Surrogate-model predictions

estimated r2SCAN+rVV10 run on K2SnCl6(110) with an AlP(110) overlayer finished: work of separation = 0.36 J/m²
estimated r2SCAN+rVV10 run on Bi2TeO5(100) with a Pt3Si(10-1) overlayer (remark: this method failed a lab check: work of separation) finished: work of separation = 0.88 J/m²
estimated r2SCAN+rVV10 run on P63/mmc Mg(10-11) on F-43m BeTe(110) (remark: this method failed a lab check: work of separation) finished: work of separation = 0.69 J/m²
estimated r2SCAN+rVV10 run on P6422 TaSi2(0001) on F-43m InP(110) (remark: this method failed a lab check: work of separation) finished: work of separation = 1.66 J/m²
estimated r2SCAN+rVV10 run on Cu15Si4(110) with a Ru(10-11) overlayer finished: work of separation = 4.62 J/m²
estimated r2SCAN+rVV10 run on TiIr3(100) with an InTe(100) overlayer finished: work of separation = 2.37 J/m²
estimated r2SCAN+rVV10 run on DyCl3(010) with an YB2(11-20) overlayer (remark: this method failed a lab check: work of separation) finished: work of separation = 0.9 J/m²
estimated r2SCAN+rVV10 run on Sr2ZnN2(001) with an AlO2H(100) overlayer finished: work of separation = 0.89 J/m²